Neural-network predictions for real and hypothetical materials.

Crystal & Space group & Case & Functional & Remark & Result \\
\hline
La₃₆O₇₂TaW₅ & P-1 & (001) face & ML-DFT (r2SCAN) & - & surface energy 0.85 J/m² \\
bilayer VGeSe₃ & - & - & ML-r²SCAN+rVV10 & this method failed a lab check & work of separation 0.292 J/m² \\
CdSn2As2 & I41/amd & (101) surface & ML-DFT (r2SCAN) & - & adsorption energy of H by r2SCAN -0.06 eV \\
CuAu(101) on Al2O3(01−12) (corundum structure) & - & - & ML-r²SCAN+rVV10 & this method failed a lab check & work of separation 1.00 J/m² \\
amorphous Hf63Y37 oxide & - & - & ML-r²SCAN+rVV10 & a learned potential made the glass & density 7.95 g/cm³ \\
In(101) contact to 1L-Bi₂Te₃ & - & - & ML-r²SCAN+rVV10 & - & unrelaxed work of separation 0.46 J/m² \\
β-AlGaO3/β-Al1.5In0.25Ga0.25O3 on β-Al0.75In0.25GaO3(−201) & - & - & an ML model of a dielectric-dependent hybrid with spin–orbit coupling & this method failed a lab check & electron barrier from the first layer into the second 0.20 eV \\
Tl2GeS4 & Pnma & interstitial H, in the growth that favours it most & ML-r²SCAN with HSE06 band edges & further charges may be stable & formation energy with Fermi level in mid gap 0.94 eV \\
MnO₁₆Ti₇ & P-1 & oxygen self-interstitial (Oᵢ) & ML-hybrid DFT (HSE06) & further charges may be stable & transition level above valence band (+1/0) 1.29 eV \\
S₂SnV & P6₃/mmc & - & ML-hybrid DFT (HSE06) & - & predicted band gap 0.00 eV \\
amorphous aluminum hafnium oxide (Hf/(Al+Hf) = 0.09) & - & - & ML-r²SCAN+rVV10 & a learned potential made the glass & Young's modulus 163 GPa \\
HgMnTi₈ & Fm-3m & - & ML-DFT (r2SCAN) & - & mean linear thermal expansion at 300 K 9.4 ppm/K \\